ML-RPBE gives the (110) surface of Ca2Zn3Ge (calcium zinc germanide) (Fmmm, #69) a DFT-RPBE OH adsorption energy of -1.42 eV. an ML model of the study of adsorption in HSE06 (starting from r2SCAN+rVV10's structures) gives the (011) surface of lithium tetrabromozincate (Li2ZnBr4) (Imma, #74) a HSE06 adsorption energy of H of 1.53 eV. ML-RPBE gives the (101) surface of NdRuSb2 (P4/nmm) an adsorption energy of atomic hydrogen at the GGA-RPBE level of -0.51 eV. ML-RPBE predicts that the (01-12) surface of Pd2Pt2Si (palladium platinum silicide) (P-3m1, #164) has a DFT-RPBE CO adsorption energy of -1.45 eV. ML-RPBE predicts that the (0001) surface of Na4RuIr2 (R-3m) has an adsorption energy of atomic chlorine at the GGA-RPBE level of -1.74 eV. an ML model of the study of adsorption in HSE06+D4 (starting from r2SCAN+rVV10's structures) predicts that the (010) surface of Mg-In-Ga-Ir compound Mg5In11GaIr6 (Cmmm, #65) has a HSE06+D4 adsorption energy of sulfur of -1.48 eV. an ML model of the study of adsorption in HSE06+D4 (starting from r2SCAN's structures) predicts that the (0001) surface of Tb-V-Sn compound TbV6Sn6 (P6/mmm, #191) has an energy of adsorption of CO from the D4-corrected HSE06 hybrid functional of -2.67 eV. an ML model of the study of adsorption in HSE06+D4 (starting from r2SCAN's structures) gives the (0001) surface of Zn-Zr-Rh compound Zn2Zr3Rh5 (P6_3/mmc, #194) an energy of adsorption of CO from the D4-corrected HSE06 hybrid functional of -2.22 eV. ML-RPBE predicts that the (010) surface of CaZn (Cmcm) has an adsorption energy of atomic nitrogen at the GGA-RPBE level of -0.71 eV. ML-RPBE predicts that the (001) surface of NiCr3Si4 (Pm) has a DFT-RPBE OH adsorption energy of -0.60 eV. ML-RPBE gives the (001) surface of La-Pd compound LaPd7 (C2/m, #12) an adsorption energy of atomic nitrogen at the GGA-RPBE level of 0.58 eV. ML-RPBE predicts that the (121) surface of InYO3 (indium yttrium oxide) (Pnma, #62) has an adsorption energy of atomic hydrogen at the GGA-RPBE level of -0.42 eV. ML-RPBE predicts that the (001) surface of Er2Nb2C3 (C2/m) has an adsorption energy of atomic nitrogen at the GGA-RPBE level of -1.71 eV. ML-DFT (r2SCAN) gives the (113) surface of MnIrPt (P4mm) an energy of chlorine adsorption with the regularized-restored SCAN (r²SCAN) functional of -1.44 eV. ML-RPBE predicts that the (11-20) surface of Ta-Ir compound TaIr3 (P6_3/mmc, #194) has a DFT-RPBE OH adsorption energy of -0.72 eV. ML-RPBE gives the (001) surface of YScPd8Ru12Au4 (Cm) an adsorption energy of atomic hydrogen at the GGA-RPBE level of -0.09 eV. ML-RPBE predicts that the (20-1) surface of LaPd3Ge2 (lanthanum palladium germanide) (C2/m, #12) has a DFT-RPBE CO adsorption energy of -0.82 eV. an ML model of the study of adsorption in HSE06+D4 (starting from r2SCAN's structures) gives the AuCdNaS4Si (100) surface (Pna2_1, #33) an energy of adsorption of CO from the D4-corrected HSE06 hybrid functional of -0.53 eV. ML-RPBE predicts that the CaNi2Sn3Ta14W (101) surface (C2/m, #12) has a DFT-RPBE OH adsorption energy of -1.82 eV. an ML model of the study of adsorption in HSE06 (starting from r2SCAN's structures) predicts that the (13-2) surface of Mg-Rh-Ga compound Mg2Rh4Ga3 (C2/m, #12) has a HSE06 adsorption energy of O of 0.05 eV. ML-DFT (r2SCAN) predicts that the (110) surface of Mg2Nb2O7 (C2/m) has a r2SCAN-calculated adsorption energy E_ads for NH3 of -1.17 eV. ML-RPBE predicts that the (110) surface of NbCoSb (niobium cobalt antimonide) (F-43m, #216) has an adsorption energy of atomic hydrogen at the GGA-RPBE level of -0.60 eV. ML-RPBE predicts that the (111) surface of Ga3SbTe (Ia-3) has an adsorption energy of atomic nitrogen at the GGA-RPBE level of 1.04 eV. ML-DFT (r2SCAN) gives the (10-1) surface of Y2CoMnO6 (P21/c) an energy of hydrogen adsorption with the regularized-restored SCAN (r²SCAN) functional of -1.42 eV.